Surrogate-model predictions

Compound, Method, Remark, Work of separation [J/m²]
Ni(001)/NbSi2(0001) (C40 structure), ML-r2SCAN+rVV10, "this method has passed no lab check, and failed one on pairs that react", 5
ZrRu(110)/Sb2Se3(101) interface, ML-r2SCAN+rVV10, this method failed a lab check: work of separation, 2.5